Machine-learning estimates

Calculations on the BaHf$_{0.75}$Ti$_{0.25}$O$_{3}$/SrHfO$_{3}$ interface grown on PrScO$_{3}$(001) with an ML model of a dielectric-dependent hybrid + spin-orbit coupling (remark: this method failed a lab check) yield a conduction band offset E$_{c}$(SrHfO$_{3}$) − E$_{c}$(BaHf$_{0.75}$Ti$_{0.25}$O$_{3}$) of 1.59 eV. Calculations on BiScO3/K0.5Na0.5Ta0.5Nb0.5O3 on PbSnO3(001) with an ML model of a dielectric-dependent hybrid + spin-orbit coupling (remark: this method failed a lab check) yield a conduction band offset E$_{c}$(K$_{0.5}$Na$_{0.5}$Ta$_{0.5}$Nb$_{0.5}$O$_{3}$) − E$_{c}$(BiScO$_{3}$) of -0.71 eV. With an ML model of a dielectric-dependent hybrid + spin-orbit coupling, we obtain for the CaSnO$_{3}$/SrHf$_{0.25}$Ti$_{0.75}$O$_{3}$ interface grown on Sr$_{0.5}$Ca$_{0.5}$Hf$_{0.25}$Sn$_{0.75}$O$_{3}$(001) (remark: this method failed a lab check) a conduction band offset E$_{c}$(SrHf$_{0.25}$Ti$_{0.75}$O$_{3}$) − E$_{c}$(CaSnO$_{3}$) of -0.28 eV. With an ML model of a dielectric-dependent hybrid + spin-orbit coupling, we obtain for the Ba$_{0.5}$Pb$_{0.5}$HfO$_{3}$/Ba$_{0.5}$Sr$_{0.5}$HfO$_{3}$ interface grown on BaSnO$_{3}$(001) (remark: this method failed a lab check) a conduction band offset E$_{c}$(Ba$_{0.5}$Sr$_{0.5}$HfO$_{3}$) − E$_{c}$(Ba$_{0.5}$Pb$_{0.5}$HfO$_{3}$) of 0.82 eV. Calculations on the β-Al$_{0.5}$In$_{0.5}$GaO$_{3}$/β-Al$_{0.5}$In$_{0.25}$Ga$_{1.25}$O$_{3}$ interface grown on β-AlGaO$_{3}$(001) with an ML model of a dielectric-dependent hybrid + spin-orbit coupling (remark: this method failed a lab check) yield a conduction band offset E$_{c}$(β-Al$_{0.5}$In$_{0.25}$Ga$_{1.25}$O$_{3}$) − E$_{c}$(β-Al$_{0.5}$In$_{0.5}$GaO$_{3}$) of 0.30 eV. With an ML model of a dielectric-dependent hybrid + spin-orbit coupling, we obtain for the β-Ga$_{2}$O$_{3}$/β-AlGaO$_{3}$ interface grown on β-Al$_{0.25}$In$_{0.25}$Ga$_{1.5}$O$_{3}$(001) (remark: this method failed a lab check) a conduction band offset E$_{c}$(β-AlGaO$_{3}$) − E$_{c}$(β-Ga$_{2}$O$_{3}$) of 0.87 eV. Calculations on the Ca$_{0.5}$Pb$_{0.5}$HfO$_{3}$/LaAl$_{0.25}$Lu$_{0.75}$O$_{3}$ interface grown on SrHf$_{0.5}$Ge$_{0.5}$O$_{3}$(001) with an ML model of a dielectric-dependent hybrid + spin-orbit coupling (remark: this method failed a lab check) yield a conduction band offset E$_{c}$(LaAl$_{0.25}$Lu$_{0.75}$O$_{3}$) − E$_{c}$(Ca$_{0.5}$Pb$_{0.5}$HfO$_{3}$) of 1.44 eV. With an ML model of a dielectric-dependent hybrid + spin-orbit coupling, we obtain for the AgNbO$_{3}$/SrZrO$_{3}$ interface grown on NdScO$_{3}$(001) (remark: this method failed a lab check) a conduction band offset E$_{c}$(SrZrO$_{3}$) − E$_{c}$(AgNbO$_{3}$) of 2.40 eV. With an ML model of a dielectric-dependent hybrid + spin-orbit coupling, we obtain for β-Al1.25Ga0.75O3/β-Al0.5Ga1.5O3 on β-Ga2O3(001) (remark: this method failed a lab check) a conduction band offset E$_{c}$(β-Al$_{0.5}$Ga$_{1.5}$O$_{3}$) − E$_{c}$(β-Al$_{1.25}$Ga$_{0.75}$O$_{3}$) of -0.72 eV. Calculations on NaTa0.5Sb0.5O3/Ca0.5Pb0.5SnO3 on CaHfO3(001) with an ML model of a dielectric-dependent hybrid + spin-orbit coupling (remark: this method failed a lab check) yield a conduction band offset E$_{c}$(Ca$_{0.5}$Pb$_{0.5}$SnO$_{3}$) − E$_{c}$(NaTa$_{0.5}$Sb$_{0.5}$O$_{3}$) of -0.38 eV. Calculations on PbTiO3/LaAlO3 on BiScO3(001) with an ML model of a dielectric-dependent hybrid + spin-orbit coupling (remark: this method failed a lab check) yield a conduction band offset E$_{c}$(LaAlO$_{3}$) − E$_{c}$(PbTiO$_{3}$) of 1.84 eV. With an ML model of a dielectric-dependent hybrid + spin-orbit coupling, we obtain for Ba0.5Sr0.5TiO3/CaSnO3 on NdGaO3(001) (remark: this method failed a lab check) a conduction band offset E$_{c}$(CaSnO$_{3}$) − E$_{c}$(Ba$_{0.5}$Sr$_{0.5}$TiO$_{3}$) of 0.87 eV. With an ML model of a dielectric-dependent hybrid + spin-orbit coupling, we obtain for the SrZr$_{0.75}$Ti$_{0.25}$O$_{3}$/KTaO$_{3}$ interface grown on PbSnO$_{3}$(001) (remark: this method failed a lab check) a conduction band offset E$_{c}$(KTaO$_{3}$) − E$_{c}$(SrZr$_{0.75}$Ti$_{0.25}$O$_{3}$) of -0.83 eV. Calculations on β-Al0.5Ga1.5O3/β-Al0.75In0.25GaO3 on β-Al1.5Ga0.5O3(−201) with an ML model of a dielectric-dependent hybrid + spin-orbit coupling (remark: this method failed a lab check) yield a conduction band offset E$_{c}$(β-Al$_{0.75}$In$_{0.25}$GaO$_{3}$) − E$_{c}$(β-Al$_{0.5}$Ga$_{1.5}$O$_{3}$) of 0.10 eV. Calculations on the KTaO$_{3}$/KTa$_{0.25}$Nb$_{0.75}$O$_{3}$ interface grown on PrScO$_{3}$(001) with an ML model of a dielectric-dependent hybrid + spin-orbit coupling (remark: this method failed a lab check) yield a conduction band offset E$_{c}$(KTa$_{0.25}$Nb$_{0.75}$O$_{3}$) − E$_{c}$(KTaO$_{3}$) of -0.58 eV. With an ML model of a dielectric-dependent hybrid + spin-orbit coupling, we obtain for the Ca$_{0.5}$Pb$_{0.5}$Zr$_{0.25}$Ti$_{0.75}$O$_{3}$/LaYO$_{3}$ interface grown on KTa$_{0.5}$Nb$_{0.5}$O$_{3}$(001) (remark: this method failed a lab check) a conduction band offset E$_{c}$(LaYO$_{3}$) − E$_{c}$(Ca$_{0.5}$Pb$_{0.5}$Zr$_{0.25}$Ti$_{0.75}$O$_{3}$) of 3.28 eV. Calculations on the LaAl$_{0.75}$Sc$_{0.25}$O$_{3}$/K$_{0.5}$Na$_{0.5}$Ta$_{0.75}$Nb$_{0.25}$O$_{3}$ interface grown on NdGaO$_{3}$(001) with an ML model of a dielectric-dependent hybrid + spin-orbit coupling (remark: this method failed a lab check) yield a conduction band offset E$_{c}$(K$_{0.5}$Na$_{0.5}$Ta$_{0.75}$Nb$_{0.25}$O$_{3}$) − E$_{c}$(LaAl$_{0.75}$Sc$_{0.25}$O$_{3}$) of -2.48 eV. Calculations on the SrHfO$_{3}$/SrHf$_{0.25}$Sn$_{0.75}$O$_{3}$ interface grown on BiSc$_{0.25}$Lu$_{0.75}$O$_{3}$(001) with an ML model of a dielectric-dependent hybrid + spin-orbit coupling (remark: this method failed a lab check) yield a conduction band offset E$_{c}$(SrHf$_{0.25}$Sn$_{0.75}$O$_{3}$) − E$_{c}$(SrHfO$_{3}$) of -1.42 eV. With an ML model of a dielectric-dependent hybrid + spin-orbit coupling, we obtain for PbSnO3/KNb0.5Sb0.5O3 on LaScO3(001) (remark: this method failed a lab check) a conduction band offset E$_{c}$(KNb$_{0.5}$Sb$_{0.5}$O$_{3}$) − E$_{c}$(PbSnO$_{3}$) of 0.34 eV. Calculations on the AgTaO$_{3}$/K$_{0.5}$Ag$_{0.5}$NbO$_{3}$ interface grown on LSAT(001) with an ML model of a dielectric-dependent hybrid + spin-orbit coupling (remark: this method failed a lab check) yield a conduction band offset E$_{c}$(K$_{0.5}$Ag$_{0.5}$NbO$_{3}$) − E$_{c}$(AgTaO$_{3}$) of -0.80 eV. With an ML model of a dielectric-dependent hybrid + spin-orbit coupling, we obtain for the SrTiO$_{3}$/AgTaO$_{3}$ interface grown on NdGaO$_{3}$(001) (remark: this method failed a lab check) a conduction band offset E$_{c}$(AgTaO$_{3}$) − E$_{c}$(SrTiO$_{3}$) of 0.11 eV. Calculations on the SrSnO$_{3}$/SrZr$_{0.75}$Ti$_{0.25}$O$_{3}$ interface grown on PbZrO$_{3}$(001) with an ML model of a dielectric-dependent hybrid + spin-orbit coupling (remark: this method failed a lab check) yield a conduction band offset E$_{c}$(SrZr$_{0.75}$Ti$_{0.25}$O$_{3}$) − E$_{c}$(SrSnO$_{3}$) of 0.98 eV. Calculations on the NaTaO$_{3}$/Ba$_{0.5}$Sr$_{0.5}$HfO$_{3}$ interface grown on K$_{0.5}$Ag$_{0.5}$NbO$_{3}$(001) with an ML model of a dielectric-dependent hybrid + spin-orbit coupling (remark: this method failed a lab check) yield a conduction band offset E$_{c}$(Ba$_{0.5}$Sr$_{0.5}$HfO$_{3}$) − E$_{c}$(NaTaO$_{3}$) of 1.64 eV. Calculations on β-Al1.25Ga0.75O3/β-Al1.5Ga0.5O3 on β-Al0.25In0.25Ga1.5O3(010) with an ML model of a dielectric-dependent hybrid + spin-orbit coupling (remark: this method failed a lab check) yield a conduction band offset E$_{c}$(β-Al$_{1.5}$Ga$_{0.5}$O$_{3}$) − E$_{c}$(β-Al$_{1.25}$Ga$_{0.75}$O$_{3}$) of 0.17 eV.